Machine-learning estimates, not calculations

surrogate HSE06 predicts that a complex of the V_Zn defect and W substituting for Zn at nearest-neighbour separation in zinc-blende ZnSe (space group F-43m) has a binding energy associated with W_Zn(+1) + v_Zn(-2) → W_Zn–v_Zn(-1) of 0.9 eV.
surrogate HSE06 predicts that Re on Al's site next to interstitial K in alpha-Al2O3 has a pair binding energy for a Fermi level at mid-gap of -0.22 eV.
surrogate HSE06 predicts that vacancy-mediated Ga_N (V_N partner) [+1] in Si3N4 (space group P63/m) (β-phase) has an energy barrier for diffusion (excluding formation) of 4.25 eV.
ML-predicted r2SCAN predicts that mobile interstitial As, q = +1 in AlN (space group P63mc) (wurtzite) has a kinetic barrier to long-range diffusion of 1.17 eV.
ML-estimated HSE06 predicts that As on Te's site next to B on Zn's site in zinc-blende ZnTe has an energy gain upon As_Te(-1) + B_Zn(+1) → As_Te–B_Zn(0) of 0.64 eV.
surrogate HSE06 predicts that a nearest-neighbor pair of a sodium atom occupying a hafnium site and carbon in place of one oxygen atom in monoclinic HfO2 has a pair binding energy at total charge -3 of 0.59 eV.
ML-HSE06 predicts that a complex of Te at a Si site and a Fe atom at an interstitial site in silicon has a binding energy (positive if they attract) (Fermi level at the valence band's top) of -0.6 eV.
ML-estimated HSE06 predicts that a single C atom replacing Zr paired with K at a site normally held by Hf at nearest-neighbour distance in Hf0.5Zr0.5O2 in hafnia's polar orthorhombic form, with Hf and Zr in alternate (001) planes has a binding energy (positive if they attract) (C_Zr(-2) + K_Hf(-3) → C_Zr–K_Hf(-5)) of 0.25 eV.
surrogate HSE06 gives the Li interstitial paired with a vacant O site at nearest-neighbour distance in m-ZrO2 a reaction energy gain for v_O(-1) + Li_i(0) → v_O–Li_i(-1) of 1.08 eV.
ML-estimated HSE06 predicts that the 1NN complex of one Al atom in place of a host Ge atom with an interstitial Be atom in quartz-type GeO2 has a binding energy in the neutral charge state of 4.28 eV.
estimated HSE06 gives Cu at an interstitial site as a nearest neighbour of a single Mo atom replacing W in 2H-WS2 (space group P63/mmc) a binding energy (positive if they attract) (Fermi level at mid-gap) of -0.01 eV.
ML-r2SCAN gives interstitial titanium diffusion in SnO2 (space group P42/mnm) (rutile, charge +2) a long-range migration barrier of 1.4 eV.
ML-estimated HSE06 predicts that the nearest-neighbour pair of W at a site normally held by In and Ge substituting for In in crystalline InGaZnO4, with Ga and Zn ordered in rows has a binding energy (attraction positive) for Ge_In(+1) + W_In(+2) → Ge_In–W_In(+3) of -0.51 eV.
ML-HSE06 predicts that tin on the zirconium site beside iron on the zirconium site in zircon (ZrSiO4) has a E_B (neutral) of 0 eV.
estimated HSE06 predicts that Hf in place of one C atom paired with a Na interstitial in diamond has an energy released by the reaction Hf_C(+1) + Na_i(+1) → Hf_C–Na_i(+2) of -0.04 eV.
ML-HSE06 gives F on As's site next to Sb on Ga's site in ZB GaAs a stabilization energy of the pair in F_As(0) + Sb_Ga(+2) → F_As–Sb_Ga(+2) of 1.04 eV.
surrogate HSE06 gives a nearest-neighbor pair of sulfur on the germanium site and lithium replacing a germanium atom in zinc-blende SiGe (an ordered alloy) (remark: shallow levels aren't counted) a +1/0 level, VBM-referenced of 0.2 eV.
ML-HSE06 predicts that a complex of a La dopant on a Mg site and interstitial vanadium in MgO (space group Fm-3m, cubic) has a binding energy (positive if they attract) (La_Mg(+1) + vanadium_i(0) → La_Mg–vanadium_i(+1)) of 0.38 eV.
estimated HSE06 gives the nearest-neighbour configuration of one Be atom in an interstitial position and Li on the Cu sublattice in cuprite Cu2O a binding energy of the +1 complex of 0.2 eV.
ML-r2SCAN predicts that N on interstitial sites [+1] in α-quartz SiO2 has an energy barrier for diffusion (excluding formation) of 1.38 eV.
estimated HSE06 predicts that germanium replacing a gallium atom next to selenium in place of one phosphorus atom in zinc-blende GaP (space group F-43m) has a binding energy (positive if they attract) (Ge_Ga(+1) + Se_P(+1) + 2 e⁻ → Ge_Ga–Se_P(0)) of 0.04 eV.
surrogate HSE06 gives Cd at a site normally held by Y in the first coordination shell of the Ga_Y substitutional defect in C-type Y2O3 (remark: shallow levels aren't counted) a -1/-3 transition level relative to the CBM (downward) of 0.41 eV.
ML-predicted HSE06 gives the nearest-neighbour pair of the Si monovacancy and substitutional Au on the Si site in 4H-SiC (remark: shallow levels aren't counted) a -1/-2 transition level relative to the CBM (downward) of 1.28 eV.
ML-estimated HSE06 predicts that the Be_B-Cr_i pair in BN (space group F-43m) (remark: shallow levels aren't counted) has a +1/0 thermodynamic level (from VBM) of 3.21 eV.